Na3YIn4 (R-3m), (10-14)-oriented surface by ML-r2SCAN+rVV10 => work function 3.13 eV
AgWC4Al2 (P4/mmm), (112)-oriented surface by ML-r2SCAN meta-GGA => work function 4.50 eV